Surrogate-model predictions

formula; theory; remark; work of separation [J/m²]
film of HfW2(110) on platinum(100); surrogate r2SCAN+rVV10; -; 6.5
R-3m MoB2(10-14) on P63/mmc BaAgP(0001); surrogate r2SCAN+rVV10; this method failed a lab check: work of separation; 1.1
film of Ti3InN(110) on zirconium dihydride (101); surrogate r2SCAN+rVV10; -; 3
rhodium(001)/Nb-terminated Nb2AlC(0001) (211 MAX structure) interface; surrogate r2SCAN+rVV10; this method has passed no lab check, and failed one on pairs that react; 6.5
film of NdPt2(100) on ScRh3(100); surrogate r2SCAN+rVV10; -; 4.1
I4/mcm Mo2B(001) on Cmcm NiB(111); surrogate r2SCAN+rVV10; -; 5.1
Pm-3m NbRh3(110) on Pnma SrSnO3(010); surrogate r2SCAN+rVV10; this method failed a lab check: work of separation; 2.9
film of titanium hydride (112) on iridium(110); surrogate r2SCAN+rVV10; -; 4
film of bismuth(0001) on Nb2B3(111); surrogate r2SCAN+rVV10; -; 1.5
P6/mmm NbAu2(11-20) on Fm-3m TiC(100); surrogate r2SCAN+rVV10; -; 2.8
R-3m Bi(01-15) on Fd-3m LuRh2(111); surrogate r2SCAN+rVV10; -; 2
Fm-3m Cu(100) on I4/m Nb5Se4(100); surrogate r2SCAN+rVV10; -; 1
Pnma SrRuO3(010) on I41md NbAs(001); surrogate r2SCAN+rVV10; -; 4.6
Cmc21 Bi2SiO5(100) on Cm InGa3N4(010) [wurtzite (11-20)]; surrogate r2SCAN+rVV10; -; 2.6
R-3 MgTiO3(10-14) on F-43m CuI(110); surrogate r2SCAN+rVV10; -; 0.4
P21/m Nb2Se3(10-1) on F-43m NiMnSb(110); surrogate r2SCAN+rVV10; -; 1
film of dysprosium(0001) on TbHg(100); surrogate r2SCAN+rVV10; -; 2.2
film of c-BN(110) on strontium fluoride (110); surrogate r2SCAN+rVV10; -; 0.4
film of tungsten monoboride (001) on Ta3Al2C(100); surrogate r2SCAN+rVV10; -; 4.3
Fm-3m NiSi2(111) on Im-3m Ta(100); surrogate r2SCAN+rVV10; -; 4.2
C2/m Pt3Si(110) on Cmc21 Al4CO4(010); surrogate r2SCAN+rVV10; this method failed a lab check: work of separation; 1.6
film of Ba2ZnAs2(110) on calcium fluoride (111); surrogate r2SCAN+rVV10; -; 0.3
film of NdCd(111) on SiC2N4(111); surrogate r2SCAN+rVV10; this method failed a lab check: work of separation; 1.7
film of copper(100) on hexagonal cadmium sulfide (10-10); surrogate r2SCAN+rVV10; this method failed a lab check: work of separation; 1.4
Sn(100) on ZrO2(001) (baddeleyite structure); surrogate r2SCAN+rVV10; this method failed a lab check: a work of adhesion's change between two substrates; 0.6
P2/c InTaO4(010) on P42/nmc HfO2(001); surrogate r2SCAN+rVV10; -; 2.7
film of zirconium dodecaboride (100) on sodium fluoride (100); surrogate r2SCAN+rVV10; this method failed a lab check: work of separation; 0.5
P63/mmc GaSe(0001) on P-4m2 HgCdTe2(112) [zincblende (110)]; surrogate r2SCAN+rVV10; -; 0.2
film of Nb3Te(110) on ScPt(110); surrogate r2SCAN+rVV10; -; 3.3
film of trititanium aluminide (0001) on hexagonal carbon(0001); surrogate r2SCAN+rVV10; -; 1.2
film of arsenic(0001) on sodium nitrate (0001); surrogate r2SCAN+rVV10; this method failed a lab check: work of separation; 0.2
film of vanadium monoboride (010) on aluminum(111); surrogate r2SCAN+rVV10; -; 4.4